ML estimates for possibly hypothetical materials (not simulated directly)

crystal	space group	theory	result
HgCd3S4	P-43m	ML-r2SCAN	electronic permittivity by r2SCAN 6.29
Ag2 Cs1 I3	Cmcm	ML-HSE06	electronic permittivity 3.87
Hg1 Mg2 Se2 Te1	Cmc2$_{1}$	ML-B3LYP	electronic permittivity 5.60
C2H12MoN6O4	P21/m	ML-HSE06	electronic permittivity 2.68
F21 Nb1 Rh3 Si3	P321	ML-r2SCAN and HSE06	electronic permittivity 2.61
Hf1 K1 O12 P3 Zr1	P2$_{1}$2$_{1}$2$_{1}$	ML-r2SCAN	electronic permittivity by r2SCAN 2.73
B1 Rb1 S4 Zn2	Pnma	ML-r2SCAN	electronic permittivity 4.41
Ba1 Bi2 Te4	R$\bar{3}$m	ML-r2SCAN	electronic permittivity by r2SCAN 14.1